Surrogate-model predictions

Pnma Sb2Se3(101) on P63/mmc YSF(10-10) by surrogate r2SCAN+rVV10 -> interface separation energy 0.5 J/m^2
rock salt-type VN(001)/Al3Sc(111) interface by surrogate r2SCAN+rVV10 (remark: this method has passed no lab check, and failed one on pairs that react) -> work of interfacial separation per unit area 1.9 J/m^2
In(110) (I4/mmm) with a Ru5Si3(110) (Pbam) overlayer by surrogate r2SCAN+rVV10 -> interface separation energy 2.8 J/m^2
BeSe(110) (F-43m) with a BaCO3(001) (Pnma) overlayer by surrogate r2SCAN+rVV10 -> interface separation energy 0.3 J/m^2
Sr4As2O(101) (I4/mmm) with a Cu(100) (Fm-3m) overlayer by surrogate r2SCAN+rVV10 (remark: this method failed a lab check: work of separation) -> interface separation energy 1.3 J/m^2
Er(0001) (P63/mmc) with a RuAl(100) (Pm-3m) overlayer by surrogate r2SCAN+rVV10 -> interface separation energy 4.9 J/m^2
CoSn(10-10) (P6/mmm) with a WC(10-10) (P-6m2) overlayer by surrogate r2SCAN+rVV10 -> interface separation energy 3.6 J/m^2
R-3m B6As(10-11) on R-3m CaCN2(01-12) by surrogate r2SCAN+rVV10 -> interface separation energy 1.2 J/m^2
MgCl2(0001) (P-3m1) with a Ba3As2O8(0001) (R-3m) overlayer by surrogate r2SCAN+rVV10 -> interface separation energy 0.2 J/m^2
P6422 TaSi2(10-10) on Fm-3m PrH2(110) by surrogate r2SCAN+rVV10 -> interface separation energy 2.3 J/m^2
WSi2(001) (I4/mmm) with a Ta4AlC3(0001) (P63/mmc) overlayer by surrogate r2SCAN+rVV10 -> interface separation energy 4.5 J/m^2
SrNbO3(010) (Pnma) with an Er(10-10) (P63/mmc) overlayer by surrogate r2SCAN+rVV10 -> interface separation energy 2.8 J/m^2
MoP2(111) (Cmc21) with a Ta2Si(112) (I4/mcm) overlayer by surrogate r2SCAN+rVV10 -> interface separation energy 3.5 J/m^2
Ni3Sn4(001) (C2/m) with a CuAu(101) (P4/mmm) overlayer by surrogate r2SCAN+rVV10 -> interface separation energy 2.1 J/m^2
MgAu(110) (Pm-3m) with a Ta(100) (Im-3m) overlayer by surrogate r2SCAN+rVV10 -> interface separation energy 2.9 J/m^2
YNiSb(100) (F-43m) with a Co(111) (Fm-3m) overlayer by surrogate r2SCAN+rVV10 (remark: this method failed a lab check: work of separation) -> interface separation energy 2.3 J/m^2